Neural-network predictions.

Calculations on a C_O center in Pt₃ZnO₆ (space group No. 65) with ML-DFT-HSE06 (remark: further charges may be stable) yield a transition level above valence band (+1/0) of 0.2 eV.

Calculations on a Fe_K center in Cd₆K₂Te₇ (space group No. 102) with ML-DFT-HSE06 (remark: further charges may be stable) yield a transition level above valence band (+1/0) of 0.7 eV.

With ML-r²SCAN+rVV10 with HSE06 band edges, we obtain for a Pt_Ge center in InAgGeTe₄ (space group No. 82) (remark: further charges may be stable) a transition level above valence band (+1/0) of 0.2 eV.

Calculations on a Si_Al center in AlGa₇As₈ (space group No. 216) with ML-r²SCAN with HSE06 band edges (remark: further charges may be stable) yield a transition level above valence band (+1/0) of 1.5 eV.

Calculations on an In_Cd center in Cd₃MgSe₄ (space group No. 215) with ML-DFT-HSE06 (remark: further charges may be stable) yield a transition level above valence band (+1/0) of 2.0 eV.

With ML-r²SCAN with HSE06 band edges, we obtain for Al on In's site in In6WO12 (space group R-3) (remark: further charges may be stable) a transition level above valence band (+1/0) of 1.0 eV.

With ML-r²SCAN with HSE06 band edges, we obtain for a Bi_Si center in Cu₂SiSe₃ (space group No. 9) (remark: further charges may be stable) a transition level above valence band (+1/0) of 0.3 eV.

Calculations on a Hᵢ center in RhSbAs (space group No. 14) with ML-DD-RSH-CAM (remark: further charges may be stable) yield a transition level above valence band (+1/0) of 0.4 eV.

With ML-r²SCAN with HSE06 band edges, we obtain for Si on Al's site in Ca4Al6O13 (space group I-43m) (remark: further charges may be stable) a transition level above valence band (+1/0) of 5.5 eV.

With ML-DFT-HSE06, we obtain for an O_As center in MgBa₂As₂ (space group No. 36) (remark: further charges may be stable) a transition level above valence band (+1/0) of 1.3 eV.

With ML-r²SCAN with HSE06 band edges, we obtain for a Hᵢ center in dirhodium trioxide (Rh₂O₃) (space group No. 60) (remark: further charges may be stable) a transition level above valence band (+1/0) of 2.1 eV.

Calculations on a F_O center in Pa₄PrLa₃O₁₆ (space group No. 91) with ML-DFT-HSE06 (remark: further charges may be stable; 4f levels left out) yield a transition level above valence band (+1/0) of 4.0 eV.

Calculations on Tb on Ag's site in AgNb3O8 (space group Ibam) with ML-DFT-HSE06 (remark: further charges may be stable; 4f levels left out) yield a transition level above valence band (+1/0) of 3.0 eV.

Calculations on a Vac_N center in Mg₂PN₃ (space group No. 36) with ML-DFT-HSE06 (remark: further charges may be stable) yield a transition level above valence band (+1/0) of 3.4 eV.

Calculations on a Baᵢ center in Nb₆Ba₃Si₄O₂₆ (space group No. 189) with ML-r²SCAN with HSE06 band edges (remark: further charges may be stable) yield a transition level above valence band (+1/0) of 4.0 eV.

Calculations on N on Ge's site in CaGeSe2 (space group P4/mmm) with ML-r²SCAN+rVV10 with HSE06 band edges (remark: further charges may be stable) yield a transition level above valence band (+1/0) of 0.0 eV.